Crystal & Symmetry & Functional & Formation energy [eV per atom] \\
\hline
K$_2$GeO$_2$S & Cmcm, #63 & ML-r²SCAN+rVV10 & -1.72 \\
W$_4$Mn$_2$N (tungsten manganese nitride) & Fd$\bar{3}$m, #227 & ML-DFT (r2SCAN) & -0.08 \\
Tl3Ac2PuS6 & C2/m & ML-r²SCAN+rVV10 & -1.68 \\
In$_{24}$NbV$_7$Te$_{56}$ (indium niobium vanadium telluride) & Fmm2, #42 & ML-DFT (r2SCAN) & -0.40 \\
ZrInAl2 & P4/mmm & ML-DFT (r2SCAN) & -0.36 \\
La-Zn compound La$_2$Zn$_3$ & R$\bar{3}$m, #166 & ML-r²SCAN+rVV10 & -0.30 \\
La$_8$Al$_3$In$_2$Fe$_3$CuAg$_2$ & R3, #146 & ML-DFT (r2SCAN) & -0.23 \\
Mg$_6$Ge$_9$N$_{16}$ & P1, #1 & ML-r²SCANh & -0.56 \\